Source of all values: a machine-learned model estimating the named method's output, not calculations or measurements. Some random noise has been added.

The ML-predicted r2SCAN functional places the interfacial segregation energy (energy at the preferred interface site, taking the semiconductor interior as zero) for a substitutional Sn atom at the junction of Sr5Ge3 and Ge(110) (remark: an idealized interface) at -0.43 eV.
For reference, the ML-predicted HSE06 defect-pair binding energy (all species neutral, positive for attraction) for an extra Na atom between lattice sites directly beside a single vanadium atom replacing Zn in ZnS is 0.6 eV.
Q: What is the ML-predicted r2SCAN+rVV10 interfacial work of separation (both surfaces relaxed, impurity retained by the one that binds it more strongly) for the CuAu(101)-on-Ti-ended TiB2(0001) (aluminium diboride structure) interface carrying a sheet density of 1.3e15 O atoms per cm² (remark: this method has passed no lab check, and failed one on pairs that react)? A: about 0.8 J/m2.
For the segregation energy (negative when the best interface site is more stable than a site inside the semiconductor) for the V4As3 (relaxed from COD 1527137)/Si(111) heterointerface hosting substitutional Ge (remark: an idealized interface), the ML-predicted r2SCAN value is about 0.0 eV.
The table lists the ML-predicted HSE06 incremental interstitial binding energy for an extra Ta atom between lattice sites trapped by a monovacancy with three Zn substituted in its first shell in germanium (remark: all defects neutral) as about 1.82 eV.
ML-predicted r2SCAN | the Zr3Si2/Ge(110) heterointerface hosting a single Au interstitial (remark: an idealized interface) | dopant segregation energy (best interface site relative to the semiconductor interior, negative if the interface is preferred) | -2.1 eV
When Cu(001) on Ta3N5(110) (pseudobrookite structure) with Al at a dose of 1.3e15 cm^-2 where the two meet (remark: this method failed its lab check) is treated with ML-predicted r2SCAN+rVV10, the relaxed separation work is about 1.3 J/m2.
Based on ML-predicted HSE06, the pair stabilization energy (energy saved by combining two neutral defects into a neutral complex) for one C atom in an interstitial position immediately neighbouring substitutional Sn on the Ca site in fluorite CaF2 is estimated at about 4.3 eV.
For one N atom in an interstitial position as a nearest neighbour of a single Ru interstitial in SiGe, ordered as zinc blende (the real alloy is random), we find the ML-predicted HSE06 complex binding energy (sum of the two neutral formation energies minus that of the neutral pair) to be 1.43 eV.
Estimated relaxed separation work (lower of the values for leaving the impurity on the film or on the substrate) for Cu(111) deposited over Zr at 0.42 monolayer coverage on TiN(110) (rock salt structure) (remark: this method has passed no lab check, and failed one on pairs that react) (ML-predicted r2SCAN+rVV10): about 3.4 J/m2.
The ML-predicted r2SCAN number for the relaxed interfacial work of separation of TaN-ended ε-Fe2N-type Ta2N(11-21) covered first with 8.8e14 Mg atoms per square centimetre and then with Ag(111) (remark: not checked against measurements) is 2.2 J/m2.
[ML-predicted HSE06] The defect-defect binding energy for monolayer MoS2 containing the Cr adatom and Sb at a site normally held by S as nearest neighbours (remark: all defects neutral) is about 1.7 eV.
According to ML-predicted r2SCAN, the segregation energy (minimum dopant energy over interface sites minus its energy within the semiconductor) for N substituting for Si at the buried interface of Er (hcp)-covered Si(110) (remark: an idealized interface) equals -3.73 eV.
Within the ML-predicted HSE06 approximation, the pair binding energy (energy of the isolated neutral defects minus that of the neutral pair) for P at a site normally held by Ge adjacent to a single Sr atom replacing Ge in Ge takes the value 1.9 eV.
For the pair dissociation energy (energy needed to split the neutral pair into isolated neutral defects) of one S atom in an interstitial position as a nearest neighbour of Sn on the Ge sublattice in SiGe, ordered as zinc blende (the real alloy is random), ML-predicted HSE06 yields -0.18 eV.
